Compound & Symmetry & Functional & Bare plasma frequency ω$_{pl}$ [eV] \\
\hline
Ti$_6$SiN$_4$ & Cmcm, No. 63 & ML-r2SCAN meta-GGA & 2.98 \\